These calculated values have been blurred a little, so none is exact

Crystal; Space group; Case; Functional; Remark; Result
4H-SiC; -; S-on-C substitution and substitutional Si on the C site on neighbouring sites; approximate HSE06; -; binding energy of the pair in charge state +2 0.04 eV
silicon; -; Zn at a site normally held by Si in the first coordination shell of the F interstitial; approximate HSE06; -; binding energy of the complex formed via Zn_Si(-1) + F_i(+1) → Zn_Si–F_i(0) 1.58 eV
cubic Y2O3; Ia-3; Si_Y-V_Y pair; approximate HSE06; the host may rearrange around Si_Y–v_Y(0); binding energy (positive if they attract) (between neutral defects) 4 eV
rhombohedral LaAlO3; -; single Si atom replacing Al immediately neighbouring H at an interstitial site; approximate HSE06; -; binding energy of the 0 complex -0.02 eV
β-Ga2O3; -; C substituting for O and F at a site normally held by O on neighbouring sites; approximate HSE06; -; binding energy (positive if they attract) (between neutral defects) 0.99 eV
fluorite CaF2; -; La_Ca-V_Ca pair; approximate HSE06; -; binding energy (positive if they attract) (La_Ca(+1) + v_Ca(-2) → La_Ca–v_Ca(-1)) 1.16 eV
monoclinic ZrO2; P21/c; Hf on the Zr site next to a Ti_Zr substitution; approximate HSE06; -; binding energy of the +1 complex -0.39 eV
rutile TiO2; P42/mnm; nearest-neighbour pair of the F_O substitutional defect and a single F atom replacing O; approximate HSE06; sensitive to the host's soft mode; complex binding energy with E_F at the host's own trapped hole's level 0.06 eV
bulk 2H-WS2; -; C on S's site next to Nb on W's site; approximate HSE06; -; equilibrium binding energy at mid-gap -0.75 eV